These calculated values have been blurred a little, so none is exact

## alpha-aluminum oxide in R$\bar{3}$c, C-H pair ($\mathrm{C_{O}}$–$\mathrm{H_{i}}$)
approximate HSE06 results
(+3/+1) charge transition level below the CBM: 5.6 eV

## IGZO in P2/m, vacancy-H pair ($\mathrm{Va_{In}}$–$\mathrm{H_{i}}$), ordered mixed crystal
approximate HSE06 results
remark: v_In–H_i(+2) can rearrange into a lower defect; the host may rearrange around v_In–H_i(+2); the host may rearrange around v_In–H_i(+1)
(+2/+1) charge transition level below the CBM: 3.16 eV

## baddeleyite-type hafnia, Ba-Cu pair ($\mathrm{Ba_{Hf}}$–$\mathrm{Cu_{i}}$)
approximate HSE06 results
(0/−1) charge transition level below the CBM: 2.91 eV

## MgO in Fm-3m, Li on Mg's site next to a vacancy of O
approximate HSE06 results
(+1/0) charge transition level below the CBM: 3.38 eV

## c-silicon, S-Se pair ($\mathrm{S_{Si}}$–$\mathrm{Se_{Si}}$)
approximate HSE06 results
(+1/0) charge transition level below the CBM: 0.29 eV

## carbon in Fd$\bar{3}$m, Be-Ge pair ($\mathrm{Be_{C}}$–$\mathrm{Ge_{C}}$)
approximate HSE06 results
remark: at or just beyond a band edge in HSE06
(+1/0) charge transition level below the CBM: 5.56 eV

## rhombohedral perovskite LAO, substitutional N impurity at the O site
approximate HSE06 results
(0/−1) charge transition level below the CBM: 3.7 eV

## wurtzite aluminum nitride, Sc-Si pair ($\mathrm{Sc_{Al}}$–$\mathrm{Si_{Al}}$)
approximate HSE06 results
(0/−1) charge transition level below the CBM: 0.33 eV

## bixbyite indium(III) oxide, C-F pair ($\mathrm{C_{O}}$–$\mathrm{F_{i}}$)
approximate HSE06 results
remark: C_O–F_i(+2) can rearrange into a lower defect; at or just beyond a band edge in HSE06
(+2/0) charge transition level below the CBM: 0.06 eV

## hexagonal La2O3 in P-3m1, Ge on La's site next to N on O's site
approximate HSE06 results
remark: the host may rearrange around Ge_La–N_O(-2); some electrons of Ge_La–N_O(-4) may be the host's own
(−2/−4) charge transition level below the CBM: 1 eV

## h-BN in P63/mmc, N on B's site next to interstitial H
approximate HSE06 results
remark: some electrons of N_B–H_i(-3) may be the host's own; N_B–H_i(-3) may not be converged
(−2/−3) charge transition level below the CBM: 0.1 eV

## baddeleyite (zirconium dioxide), Si-Y pair ($\mathrm{Si_{Zr}}$–$\mathrm{Y_{Zr}}$)
approximate HSE06 results
remark: the host may rearrange around Si_Zr–Y_Zr(+1)
(+1/0) charge transition level below the CBM: 4.59 eV

## beta-gallium(III) oxide, Si-H pair ($\mathrm{Si_{Ga}}$–$\mathrm{H_{i}}$)
approximate HSE06 results
(+2/0) charge transition level below the CBM: -0.03 eV